Estimated by a model fitted to DFT

ML-estimated r²SCAN+rVV10 gives Bi2Ir2O7(110) on a hexagonal YSi2(10-10) substrate a work of separation of 3.1 J/m².
ML-estimated r²SCAN+rVV10 predicts that LiF(100) on a CsCl(100) substrate has a work of separation of 0.2 J/m².
ML-estimated r²SCAN+rVV10 gives Mo3Si(110) on a hexagonal CdS(11-20) substrate (remark: this method failed a lab check: work of separation) a work of separation of 2.3 J/m².
ML-estimated r²SCAN+rVV10 gives BeS(111)B on a SnSe2(0001) substrate a work of separation of 0.4 J/m².